Q: What does ML-r2SCAN give for the (331) face of Mg₉Al₁₄GeS₃₂ [Cmm2, no. 35]?
A: The ionization energy is 5.97 eV.

Q: What does ML-r2SCAN give for Ac₁₇GdO₂₄ICl₅ [P1, no. 1]?
A: The energy of formation is -3.51 eV/atom.

Q: What does ML-r2SCAN+rVV10 give for VRuSe₄ (2L) (remark: this method failed a lab check)?
A: The work of separation is 0.376 J/m².

Task: estimate the ML-HSE06 + SOC result for In0.5Ga0.5As/Zn0.3125Mg0.6875Se on InP(001) (remark: this method failed a lab check).
Answer: hole barrier from the first layer into the second 1.48 eV

Q: What does ML-HSE06 + SOC give for the AlP/Al₀.₀₆₂₅Ga₀.₉₃₇₅As₀.₉₃₇₅P₀.₀₆₂₅ heterojunction, strained to Zn₀.₈₁₂₅Mg₀.₁₈₇₅Se (001) (remark: this method failed a lab check)?
A: The hole barrier from the first layer into the second is -0.85 eV.

Q: What does ML-r2SCAN+rVV10 give for an orthorhombic PtSi(100)/A15 Nb₃Te(111) stack (remark: this method failed a lab check)?
A: The work of separation is 4.17 J/m².

Q: What does ML-r2SCAN+rVV10 give for KCu2VS4 [Pm]?
A: The bulk modulus is 27.8 GPa.

Task: estimate the ML-r2SCAN result for Ce₂AlRhPt [P3m1, no. 156].
Answer: shear modulus 25.8 GPa